Estimated by a model fitted to DFT

hexagonal Mo2GaC (10-10) with a MAX-phase Ti2AlN (10-10) overlayer; surrogate r2SCAN+rVV10; ideal work of separation 4.2 J m-2
orthorhombic Pt2Ge3 (001) with a L21 Co2FeAl (110) overlayer; surrogate r2SCAN+rVV10; ideal work of separation 2.8 J m-2
P63/mmc Mg(0001) on Pnnm FeP2(001); surrogate r2SCAN+rVV10 (remark: this method failed a lab check: work of separation); ideal work of separation 2.1 J m-2
cubic SrO (100) with a tetragonal LiOH (001) overlayer; surrogate r2SCAN+rVV10; ideal work of separation 0.8 J m-2
Pd (111) on a LaInO3 (010) substrate; surrogate r2SCAN+rVV10 (remark: this method failed a lab check: a work of adhesion's change between two substrates); ideal work of separation 2 J m-2
cubic Cs2GeF6 (111) with a monoclinic Nb2O5 (100) overlayer; surrogate r2SCAN+rVV10; ideal work of separation 0.2 J m-2
La(111) on LiAlO2(100) (γ-LiAlO2 structure); surrogate r2SCAN+rVV10 (remark: this method failed a lab check: a work of adhesion's change between two substrates); ideal work of separation 0.5 J m-2
Ruddlesden-Popper Ca3Ti2O7 (100) with a ZrSi2-type HfGe2 (010) overlayer; surrogate r2SCAN+rVV10 (remark: this method failed a lab check: work of separation); ideal work of separation 2.4 J m-2
rhombohedral Sb2Te3 (0001) with an orthorhombic NiGe (001) overlayer; surrogate r2SCAN+rVV10 (remark: this method failed a lab check: work of separation); ideal work of separation 0.6 J m-2
rhombohedral CuRhO2 (10-14) with an orthorhombic KAuO2 (011) overlayer; surrogate r2SCAN+rVV10; ideal work of separation 1.1 J m-2
orthorhombic LaAsTe (001) with an α-Ga (111) overlayer; surrogate r2SCAN+rVV10 (remark: this method failed a lab check: work of separation); ideal work of separation 1 J m-2
R-3c Ti2O3(0001) on Fm-3m KCl(100); surrogate r2SCAN+rVV10 (remark: this method failed a lab check: work of separation); ideal work of separation 0.7 J m-2